According to ML-r2SCAN, ScMoN2(0001) in P63/mmc, No. 194 has a work function Φ of 3.83 eV. At the ML-r2SCAN level, Pb2AgO4(107) in I4/mmm, No. 139 shows a work function Φ of 5.28 eV. At the ML-r2SCAN level, CsAu3Ga2(100) in Pmmn, No. 59 shows a work function Φ of 3.13 eV. At the ML-r2SCAN level, CuSiAsTe(010) in Pmn21, No. 31 shows a work function Φ of 4.25 eV. According to ML-r2SCAN, HfNb2Ru(101) in Immm, No. 71 has a work function Φ of 3.65 eV. According to ML-r2SCAN, Ta3InSi(131) in Cmmm, No. 65 has a work function Φ of 4.26 eV. At the ML-PBEsol level, Mo5Au4(210) in P41212, No. 92 shows a work function Φ of 4.67 eV. At the ML-r2SCAN level, a (0001) slab of dihafnium nitride (Hf2N) in P63/mmc, No. 194 shows a work function Φ of 4.68 eV. According to ML-r2SCAN+rVV10, Zr5C3N2(10-11) in R-3m, No. 166 has a work function Φ of 3.56 eV. According to ML-r2SCAN, the (001) surface of Ru9Si in P4/mmm has a work function Φ of 4.87 eV. According to ML-r2SCAN, La5Sc2N2(20-3) in C2/m, No. 12 has a work function Φ of 2.87 eV. At the ML-r2SCAN level, Ga4ZnS2(023) in Cmcm, No. 63 shows a work function Φ of 4.39 eV.